{"compound": "K5PoTe3AuO8(010)", "space_group": "P-1", "system": "from the bulk band edges", "method": "ML-r²SCAN", "ionisation energy [eV]": 3.9}
{"compound": "SrMg2As2", "space_group": "P-3m1", "system": "(0001) surface, from the bulk band edges", "method": "ML-r²SCAN", "ionisation energy [eV]": 3.9}
{"compound": "intermetallic CoZn(100)", "space_group": "P4/mmm", "method": "ML-r²SCAN", "work function [eV]": 4.1}
{"compound": "SrPb2BiTeSe3", "space_group": "P-3m1", "method": "ML-r2SCAN+rVV10", "shear modulus G [GPa]": 21}